Predictions of a model fitted to DFT.

At the ML-r2SCAN meta-GGA level, AgCs3Te (P4/nmm) shows a distance to the next conduction band of 0.35 eV.

At the ML-r2SCAN meta-GGA level, NaWO6P (P21/c) shows a distance to the next conduction band of 0.00 eV.

At the ML-r2SCAN+rVV10 level, C10H17Cl7O2 (P-1) shows a distance to the next conduction band of 0.06 eV.

At the ML-r2SCAN meta-GGA level, Mg3TmN3 (P63/mmc) shows a distance to the next conduction band of 0.45 eV.